# Learned estimates of DFT results for known or invented materials (not first-principles results)

ML-r²SCAN+rVV10 predicts that a (103)-oriented surface of ZrFeAs2 in P4/nmm has a surface energy of 1.3 J/m2.